ML estimates for possibly hypothetical materials (not calculations)

Ra5Bi2O2 [C2/m] was studied in ML-r2SCAN, where its predicted E_gap equals 0.9 eV. K2GaAs2 [P21/c] was studied in ML-r2SCAN, where its predicted E_gap equals 1.4 eV. Within ML-r2SCAN, CsRbSn2Bi2 [P3m1] is found to have a predicted E_gap of 0.2 eV. Pd₁₄GeBi [P4/mmm] was studied in ML-r2SCAN, where its predicted E_gap equals 0.0 eV. Within ML-r2SCAN, La₉Er₉CrFe₂Te₆ [P-62m] (remark: 4f levels left out) is found to have a predicted E_gap of 0.0 eV. Within ML-r2SCAN+rVV10, Na2PbO2 [P-1] is found to have a predicted E_gap of 2.2 eV. Within ML-r2SCAN, Ba₂AuZn₃Mg₄ [P-4m2] is found to have a predicted E_gap of 0.0 eV. RbBaCaH₃S [P4/nmm] was studied in ML-r2SCAN+D4, where its predicted E_gap equals 3.1 eV. Mn₆P [R-3m] was studied in ML-r2SCAN, where its predicted E_gap equals 0.0 eV. MgF3 [Fd-3m] was studied in ML-r2SCAN, where its predicted E_gap equals 1.7 eV. CeIr3Sn2 [P6mm] was studied in ML-r2SCAN, where its predicted E_gap equals 0.0 eV. Within ML-r2SCANh, BaTaO2N [P4mm] is found to have a predicted E_gap of 2.5 eV.